Within ML-r²SCAN, ScCrBC (P6_3mc, #186) is found to have a DOS at the Fermi level of 0.268 per eV per atom.
Sr5NpCo6 (Immm, #71) was studied in ML-r²SCAN, where its DOS at the Fermi level equals 0.506 per eV per atom.
Zr4BN2 (Cmcm, #63) was studied in ML-r²SCAN, where its DOS at the Fermi level equals 0.330 per eV per atom.
Within ML-r²SCAN, HfZn9Co2Ni3Pt7 (P2/m, #10) is found to have a DOS at the Fermi level of 0.331 per eV per atom.